BaNi2F6 [#162] by ML-r2SCAN → predicted band gap E_g 3.59 eV
Bi2Ta9S6 [#189] by ML-r2SCAN+rVV10 → predicted band gap E_g 0.00 eV
Mg2AgAl [#123] by ML-r2SCAN → predicted band gap E_g 0.00 eV
ScTiPt2 [#12] by ML-r2SCAN → predicted band gap E_g 0.00 eV